In place of calculations or measurements, all entries below give a machine-learned model's estimate of what the named method would yield. Some random noise has been added.

Next is interstitial S at the silicon(111) face beneath a layer of tungsten (bcc) (remark: an idealized interface), where ML-DFT (r2SCAN) puts the segregation energy (minimum dopant energy over interface sites minus its energy within the semiconductor) at -2.4 eV.
As for a vacancy with two S and one Te on neighbouring lattice sites in α-germanium, the total binding energy (energy released on assembling the neutral cluster from isolated neutral defects) with ML-hybrid DFT (HSE06) comes out at 6.29 eV.
For the total vacancy-dopant binding energy for a vacancy decorated with three Ga and one N on adjacent substitutional sites in diamond cubic Si (Fd-3m) (remark: all defects neutral), the ML-hybrid DFT (HSE06) value is 6.2 eV.
System: vanadium(110) on yttrium oxide (110) (bixbyite type) with 0.58 ML of H trapped beneath the film (remark: not checked against measurements); functional: ML-DFT (r2SCAN); separation energy per unit area (after relaxation, impurity kept on the side that minimizes the energy): 0.9 J m-2.
The ML-DFT (r2SCAN) result for the dopant segregation energy (positive if the dopant prefers the semiconductor interior to every interface site) of the Na interstitial at the junction of Pt$_{2}$Ge (Fe2P type) and germanium(100) (remark: an idealized interface) is -1.33 eV.
[ML-DFT (r2SCAN)] The interfacial work of separation for C-terminated ditungsten carbide (110) (ζ-Fe2N type) coated with molybdenum(110), with 3.8 atoms of O per square nanometre at the boundary (remark: not checked against measurements) is 2.2 J m-2.
